# Values estimated by a neural network for real and hypothetical materials (not first-principles results)

ML-r²SCAN gives PrMg6Si2 (P4/mmm) a shear modulus of 38.4 GPa.